ML estimates

* NbCrN/BAs(110): ML-r²SCAN interface energy 0.70 J/m²